Output of a DFT surrogate for materials that may not exist (not first-principles results):

YAg3Fe4O12 in Im-3
functional: ML-r²SCAN+U and HSE06
optical dielectric constant: 8.1

Pb3Hg2Te6 in Cmcm
functional: ML-r²SCAN+rVV10
remark: without LO-TO splitting
highest-frequency Γ mode without LO–TO splitting: 156 1/cm

Zn3IrI8 in P63mc
functional: ML-HSE06+D3
enthalpy of formation: -0.47 eV atom⁻¹

single-layer GaTe supported on Cd (10-10)
functional: ML-r²SCAN+rVV10 with HSE06 band edges
remark: this method failed a lab check
φBn: 0.53 eV

Ca5OTe4(10-1) in P2_1
functional: ML-r²SCAN+rVV10
ionization energy: 4.90 eV

MnNi2SnTe2O12 in P21212, interstitial H
functional: ML-DFT-HSE06
remark: further charges may be stable
(0/+) charge transition level above the VBM: 2.20 eV

amorphous S0.56Se0.33Ge0.11
functional: ML-r²SCAN with HSE06's shift
remark: a learned potential made the glass; this method failed a lab check
estimated Eg (Tauc): 2.01 eV

In3AsS3 in Cm
functional: ML-DFT-r2SCAN
r2SCAN electronic dielectric constant: 6.75

AgIr on amorphous Al2O3
functional: ML-DFT-r2SCAN
remark: a learned potential made the glass
unrelaxed work of separation: 0.67 J m⁻²

LaAc(BO3)2 in C2/c
functional: ML-r²SCAN+D4
bulk elastic modulus: 113 GPa

Ba3Mg4ScPd3F in P-4m2
functional: ML-r²SCAN, quasi-harmonic to first order
αV/3 at room temperature (r2SCAN): 16.9 10⁻⁶/K

single-layer BiOCl supported on Cd (0001)
functional: ML-r²SCAN+rVV10
unrelaxed work of separation W_sep: 0.31 J m⁻²

amorphous Hf0.82In0.18O1.91
functional: ML-r²SCAN with HSE06's shift
remark: a learned potential made the glass; this method failed a lab check
estimated Eg (Tauc): 4.75 eV

Co2Ge3Te3 in R-3, F on Te's site
functional: ML-r²SCAN with HSE06 band edges
remark: further charges may be stable
(-/0) charge transition level above the VBM: 0.70 eV

Ti32Cu3Ir8Pd21 in P3m1
functional: ML-DFT-r2SCAN
free-carrier plasma frequency: 2.08 eV

Sc2CrGaCu2 in P4mm
functional: ML-DFT-r2SCAN
free-carrier plasma frequency: 2.90 eV

RbCaTaS4 in P2_1/m
functional: ML-DFT-r2SCAN
mean κ_lat at room temperature with no phonon–isotope scattering (r2SCAN phonon BTE): 0.65 W/m·K

amorphous Mo0.46Al0.4N0.14 (3.109 g/cm3)
functional: ML-r²SCAN+rVV10
remark: a learned potential made the glass
energy of formation ΔEf: 0.03 eV atom⁻¹

amorphous ZrO2/crystalline Ti3HfC4 interface
functional: ML-DFT-r2SCAN
remark: a learned potential made the glass
unrelaxed work of separation: 1.99 J m⁻²

amorphous Sb64Y36 oxide
functional: ML-DFT-HSE06
remark: a learned potential made the glass
estimated Eg (with band tails): 3.93 eV

P-3m1 SiTe2(10-10) on Fm-3m TbN(100)
functional: ML-r²SCAN+rVV10
remark: this method failed a lab check
interface separation energy: 0.69 J m⁻²

Ta (110) bonded to ruthenium diboride-structured RuB2 (110)
functional: ML-r²SCAN+rVV10
remark: this method failed a lab check
work of interfacial separation per unit area: 5.18 J m⁻²

KxAg1−xNbO3 (x = 0.5)/PbSnxTi1−xO3 (x = 0.25) (substrate: AgTa0.25Sb0.75O3(001))
functional: an ML model of a dielectric-dependent hybrid+SOC
remark: this method failed a lab check
conduction band offset of PbSn0.25Ti0.75O3 with respect to K0.5Ag0.5NbO3: 0.50 eV

CsMg2Be2P3 in Pmmm
functional: ML-DFT-r2SCAN
electron band mass: 0.42 m₀

platinum in Fm-3m, single selenium impurity atom
functional: ML-DFT-r2SCAN
enthalpy of solution from the pure element: 1.38 eV

Li2WSiN4 in Cm, oxygen-on-nitrogen substitution
functional: ML-DFT-HSE06
remark: further charges may be stable
(0/+) charge transition level above the VBM: 2.99 eV

hexagonal Re (10-10)/orthorhombic Sb2Se3 (100) interface
functional: ML-r²SCAN+rVV10 with HSE06 band edges
remark: this method failed a lab check
φBn: 0.75 eV

Cs3La6Pb2Au7(111) in Pm-3m
functional: ML-r²SCAN+rVV10
surface energy γ: 0.68 J m⁻²

EuAl2Se2S2 in P2_1
functional: ML-DFT-HSE06
estimated band gap: 2.97 eV

trigonal Ti6O (0001)/fluorite-type HgF2 (111) interface
functional: ML-r²SCAN+rVV10 with HSE06 band edges
remark: this method failed a lab check
φBn: -0.22 eV

AlxGa1−xN (x = 0.6875)/InxGa1−xN (x = 0.25) (substrate: GaN(0001))
functional: ML-HSE06+SOC
remark: this method failed a lab check
conduction band offset of In0.25Ga0.75N with respect to Al0.6875Ga0.3125N: -1.47 eV

Mn3Sn in P63/mmc, Mn migration by the vacancy mechanism, path: the easiest
functional: ML-r²SCAN on a learned potential's paths
migration energy barrier: 0.74 eV